# A fitted model's guesses for known or invented materials

When the Si0.125Ge0.875/Si0.6875Ge0.28125Sn0.03125 heterojunction, pseudomorphic on Al0.8125Ga0.1875P(001) is calculated with ML-HSE06 + spin-orbit coupling (remark: this method failed a lab check), the Ev(Si0.125Ge0.875) - Ev(Si0.6875Ge0.28125Sn0.03125) is 0.52 eV.